We used a machine-learned model to estimate what the named method would give for every value below; these are not calculations or measurements. Some random noise has been added.

For a complex of the Sb_Ge substitutional defect and one Pd atom in an interstitial position at nearest-neighbour separation in SiGe (F-43m), estimated HSE06 gives the neutral binding energy (referenced to the two isolated neutral defects, positive if pairing is favoured) as 0.9 eV.
Next is the nearest-neighbour pair of substitutional Cu and a single Mo interstitial in silicon, where estimated HSE06 puts the pairing energy (isolated neutral defects minus neutral pair, positive if bound) at 2.30 eV.
[estimated HSE06] The total complex binding energy (summed formation energies of the neutral constituents minus that of the neutral cluster) for the vacancy-dopant cluster ZnMg3V in Si (Fd-3m) is 6.4 eV.
What does estimated HSE06 give for the pair binding energy (neutral charge states, negative if unbound) of an interstitial Al atom and Bi at a site normally held by Ge in adjacent positions in the Ge (Fd-3m) lattice? about 0.02 eV.
Applied to the nearest-neighbour pair of C occupying one Ge site and substitutional Ti on the Ge site in germanium, estimated HSE06 gives the defect-pair binding energy (all species neutral, positive for attraction) as about 1.30 eV.
Evaluating the interstitial binding energy (relative to the existing neutral cluster and a distant neutral interstitial, positive if bound) for silicon containing the Fe_i defect attached to the vacancy-centred Ge4V cluster with estimated HSE06 gives about 3.1 eV.
For reference, the estimated HSE06 pair binding strength (energy by which the neutral pair lies below its separate neutral constituents) for Si with one As atom in place of a host Si atom sitting right next to Zn on a host lattice site is 1.8 eV.
For one Ag atom in an interstitial position adjacent to Fe substituting for Si in SiGe (F-43m), the pair stabilization energy (energy saved by combining two neutral defects into a neutral complex) expected from estimated HSE06 is about 2.01 eV.
Estimated HSE06 predicts the pair binding energy (energy of the isolated neutral defects minus that of the neutral pair) for Ca at a site normally held by Si in the first coordination shell of P on a host lattice site in Si (Fd-3m) to be 2.2 eV.
Our estimated HSE06 estimate of the attachment energy (one extra neutral interstitial joining a neutral cluster, positive if bound) for interstitial O attached to a vacant site bordered by one Se in substitutional positions in germanium is 1.56 eV.
The incremental interstitial binding energy obtained with estimated HSE06 for a cluster of four Al substituted next to a vacancy in silicon after capturing an extra Mo atom between lattice sites (remark: all defects neutral) is 2.2 eV.
For the defect in Si made by adding a single Mo interstitial to the vacancy-centred In3V cluster, the sequential binding energy (energy with which the preformed neutral cluster holds one further neutral interstitial) expected from estimated HSE06 is 1.8 eV.
The predicted interstitial binding energy (relative to the existing neutral cluster and a distant neutral interstitial, positive if bound) for the defect in Si (Fd-3m) made by adding interstitial Ti to the dopant-decorated vacancy Sn3V, using estimated HSE06, is about 1.8 eV.
